None of the values below was calculated or measured; each is a machine-learned estimate of what the named method would yield. Some random noise has been added.

The entry for an extra Cl atom between lattice sites in the first coordination shell of a substitutional Sc atom in Si (Fd-3m) records the estimated HSE06 pairing energy (isolated neutral defects minus neutral pair, positive if bound) as 2.6 eV.
Note that the estimated HSE06 binding energy (cost of moving the two defects far apart, all species neutral) for an interstitial Cl atom and the N-on-O substitution in adjacent positions in the SnO2 lattice is 1.8 eV.
The defect binding energy (pair and separate parts all uncharged, positive means bound) obtained with estimated HSE06 for the nearest-neighbour pair of Bi on the S sublattice and Ru substituting for Zn in ZnS is 3.28 eV.
Estimated r2SCAN puts the dopant segregation energy (best interface site relative to the semiconductor interior, negative if the interface is preferred) for a single Te atom replacing Si at the interface between amorphous B0.9Hf0.1O1.55 and Si(001) (remark: an idealized interface; a learned potential made the glass) at -0.8 eV.
The short answer is that the estimated HSE06 neutral-pair binding energy for one Zr atom in place of a host Ge atom in the first coordination shell of interstitial Pt in SiGe is about 2.90 eV.
